SrMgInSe₃ (P1, no. 1) / ML-r2SCAN+rVV10 / elastic shear modulus: 19 GPa
Ca–Si–O–N glass (23.3 at.% Ca, 20.7 at.% Si, 38.6 at.% O and 17.4 at.% N) / ML-r2SCAN with HSE06's shift (remark: a learned potential made the glass; this method failed a lab check) / predicted Tauc band gap: 4.8 eV
La₆CoPtIn₂ (P-1, no. 2), neutral Pt vacancy, platinum chemical potential at its upper limit / ML-DFT-r2SCAN / formation energy: 3.0 eV
Pm-3m KTaO3(110) on Pna21 CdP2(100) / ML-r2SCAN+rVV10 with HSE06 band edges / valence-band edge of KTaO₃ above that of CdP₂: -2.9 eV